To the reader: each result here is what a machine-learned model estimates the named functional would give, not a calculation or measurement. Some random noise has been added.

For reference, the ML-predicted HSE06 pair binding energy (neutral charge states, negative if unbound) for zinc-blende BAs with one Sn atom in place of a host B atom sitting right next to interstitial Al is 0.07 eV.
Property: defect binding energy (pair and separate parts all uncharged, positive means bound); system: an extra Ti atom between lattice sites and the Ni interstitial side by side in TiO2 (I41/amd); ML-predicted HSE06 value: -0.4 eV.
The ML-predicted HSE06 complex binding energy (sum of the two neutral formation energies minus that of the neutral pair) for substitutional Sb on the Ga site with an interstitial W atom as its nearest neighbour in InGaZnO4 (P2/m) is 0.7 eV.
At the ML-predicted HSE06 level, the pair stabilization energy (energy saved by combining two neutral defects into a neutral complex) for the Na adatom in the first coordination shell of the Zn_W substitutional defect in monolayer WSe2 is 2.4 eV.
At the ML-predicted HSE06 level, the pair binding energy (neutral charge states, negative if unbound) for a single Al interstitial with interstitial B as its nearest neighbour in CdTe is about 1.8 eV.
In the ML-predicted HSE06 description of a pair of adjacent defects in β-Ga2O3 comprising the Li_i defect and Se substituting for O, the pair stabilization energy (energy saved by combining two neutral defects into a neutral complex) is about -0.7 eV.
For an extra Li atom between lattice sites immediately neighbouring the C_N substitutional defect in cubic BN, we find the ML-predicted HSE06 pair binding energy (neutral charge states, negative if unbound) to be 3.9 eV.
For a system consisting of Sr occupying one Cd site adjacent to a single Pt interstitial in zinc-blende CdTe, the ML-predicted HSE06 pair stabilization energy (energy saved by combining two neutral defects into a neutral complex) is about 0.77 eV.
We consider the nearest-neighbour pair of substitutional Si on the S site and Ti substituting for W in bulk 2H-WS2, for which the ML-predicted HSE06 pair binding energy (energy of the isolated neutral defects minus that of the neutral pair) is 0.4 eV.
In this work, the defect binding energy (pair and separate parts all uncharged, positive means bound) for the Cl interstitial as a nearest neighbour of a single Cl interstitial in wurtzite GaN at the ML-predicted HSE06 level is 0.65 eV.
Turning to an empty O lattice site as a nearest neighbour of Ti at an interstitial site in La2O3, the ML-predicted HSE06 neutral-pair binding energy (positive when the pair is more stable than its separate neutral parts) amounts to 1.4 eV.
The entry for the nearest-neighbour pair of substitutional Al on the In site and the In vacancy in zinc-blende InP (remark: all defects neutral) records the ML-predicted HSE06 binding energy as 0.1 eV.
Note that the ML-predicted HSE06 pair binding energy (energy of the isolated neutral defects minus that of the neutral pair) for Ba at a site normally held by B and Cu occupying one B site in adjacent positions in the BAs lattice is 0.9 eV.
